Surrogate-model predictions

crystal & method & remark & W_sep [J m-2] \\
\hline
HoTl(100) (Pm-3m)/MgO(100) (Fm-3m) stack & ML-estimated r²SCAN+rVV10 & this method failed a lab check: work of separation & 0.92 \\
P63/mcm Hf5Al3N(0001) on R-3m La2GeI2(0001) & ML-estimated r²SCAN+rVV10 & this method failed a lab check: work of separation & 0.97 \\
YSi2(11-20) (P6/mmm)/AgScSe2(0001) (P-3m1) stack & ML-estimated r²SCAN+rVV10 & this method failed a lab check: work of separation & 1.5 \\
Sr(111) on a LaAlO3(10−10) (rhombohedral perovskite type) substrate & ML-estimated r²SCAN+rVV10 & this method failed a lab check: a work of adhesion's change between two substrates & 0.94 \\
Pm-3m ScPd3(100) on I-4 Ni3P(110) & ML-estimated r²SCAN+rVV10 & - & 3.13 \\
I4/mmm In(101) on R-3m RbDyO2(10-14) & ML-estimated r²SCAN+rVV10 & this method failed a lab check: work of separation & 0.67 \\
Im-3m Fe(100) on Pnma Sb2Se3(100) & ML-estimated r²SCAN+rVV10 & this method failed a lab check: work of separation & 1.96 \\
NaI(100) (Fm-3m)/Gd2Ti2O7(100) (Fd-3m) stack & ML-estimated r²SCAN+rVV10 & - & 0.41 \\